Estimates for ideal, clean interfaces

Calculations on NaMgAs(101) (P4/nmm) covered by nickel monoaluminide (110) (Pm3̄m) with estimated r2SCAN+rVV10 (remark: this method failed a lab check: work of separation) yield a work of separation of 1.02 J/m².
With estimated r2SCAN+rVV10, we obtain for TaRu(111) (P4/mmm) covered by tantalum iridium telluride (001) (Pmn2₁) a work of separation of 1.82 J/m².
Calculations on Mo₃B₂(110) (P4/mbm) covered by cobalt(110) (Fm3̄m) with estimated r2SCAN+rVV10 yield a work of separation of 5.49 J/m².
With estimated r2SCAN+rVV10, we obtain for polar orthorhombic hafnia-type hafnium oxide (210) covered by copper(111) (remark: this method failed a lab check: a work of adhesion's change between two substrates) a work of separation of 1.17 J/m².